Estimates for ideal, clean interfaces

Crystal & Functional & W_sep [J/m²] \\
\hline
perovskite KMgH₃(110)/trirutile Bi₂MgO₆(110) stack & ML-predicted r2SCAN+rVV10 & 2.33 \\